Calculated results with some random noise added

Crystal; Symmetry; Case; Method; Remark; Result
AlN; -; B_Al–Mg_Al complex; approximate HSE06 hybrid DFT; -; association energy (> 0 is attractive) for Fermi level at the conduction band minimum -0.34 eV
monoclinic ZrO2; P21/c; N on O's site next to Si on Zr's site; approximate HSE06 hybrid DFT; -; association energy (> 0 is attractive) for (N_O-Si_Zr)′ from N_O′ + Si_Zr× 0.07 eV
GaN; -; F_N–F_N complex; approximate HSE06 hybrid DFT; -; association energy (> 0 is attractive) for Fermi level in the middle of the gap -0.72 eV
alpha-quartz SiO2; P3221; C on Si's site next to N on O's site; approximate HSE06 hybrid DFT; C_Si–N_O(+2) has rearranged away from the named sites; association energy (> 0 is attractive) for (C_Si-N_O)•• from C_Si• + N_O• 1.74 eV
ferroelectric orthorhombic HfO₂; -; N_O–Ti_Hf complex; approximate HSE06 hybrid DFT; -; association energy (> 0 is attractive) for (N_O-Ti_Hf)′′′ from N_O′ + Ti_Hf′′ -0.58 eV
α-Al₂O₃; R-3c, rhombohedral; C_O–Y_Al complex; approximate HSE06 hybrid DFT; "C_O–Y_Al(+6) may not be converged; the host may rearrange around C_O–Y_Al(+6); C_O(+6) may not be converged"; association energy (> 0 is attractive) for (C_O-Y_Al)•••••• from C_O•••••• + Y_Al× 0.27 eV
ZnGaInO₄; P2/m, monoclinic; Ga_Zn–W_In complex, compositionally ordered alloy; approximate HSE06 hybrid DFT; "Ga_Zn–W_In(+4) may not be converged; W_In(+3) may not be converged"; association energy (> 0 is attractive) for (Ga_Zn-W_In)•••• from Ga_Zn• + W_In••• -0.41 eV
monoclinic Ga₂O₃; -; C_O–Li_Ga complex; approximate HSE06 hybrid DFT; C_O–Li_Ga(0) has rearranged away from the named sites; association energy (> 0 is attractive) for neutral pair from neutral constituents 4.08 eV